Estimates, from a fitted model

For each compound: ML-estimated elastic stiffness constant C12 [GPa]; ML-estimated highest zone-centre phonon frequency [cm⁻¹]; ML-estimated volume per atom [Å³]; ML-estimated formation enthalpy [eV per atom]
Ti0.28V0.72, 110 294 14.85 -0.03
Ba5Rb3H2F11, 27 621 19.92 -3.3
GaB2Mo5, 160 581 12.79 -0.33
Mn8La21Sb7N12, 50 483 23.0 -1.3
Li2Fe2Br2O9, 33 855 13.00 -1.0
Ag0.94Au0.06, 90 173 17.05 0.00
C0.94Sn0.06, 110 1464 7.59 0.29
CrNd, 26 194 23.3 0.09